Estimates for ideal, clean interfaces

compound & method & remark & work of separation W_sep [J/m^2] \\
\hline
TiSi₂(010) (C54 type)–Ce(111) interface & surrogate r²SCAN+rVV10 & this method has passed no lab check, and failed one on pairs that react & 2.94 \\
cubic ZnS(110)/tetragonal PbTiO₃(100) & surrogate r²SCAN+rVV10 & - & 0.73 \\
P63/mmc Tm(0001) on P42/ncm AuI(001) & surrogate r²SCAN+rVV10 & this method failed a lab check: work of separation & 1.82 \\
Sc₅Ge₃(101̄0)/Zr(101̄1) & surrogate r²SCAN+rVV10 & - & 3.01 \\
Hf₃Al₃C₅(0001)/Ag₂SiS₃(101̄) & surrogate r²SCAN+rVV10 & this method failed a lab check: work of separation & 1.65 \\
LiAlGe(110)/ZnCl₂(010) & surrogate r²SCAN+rVV10 & - & 0.98 \\
Ta(110)/Cs₂S₃(110) & surrogate r²SCAN+rVV10 & this method failed a lab check: work of separation & 1.33 \\
Ti₂GaN(0001)/Na₂Se(111) & surrogate r²SCAN+rVV10 & this method failed a lab check: work of separation & 0.96 \\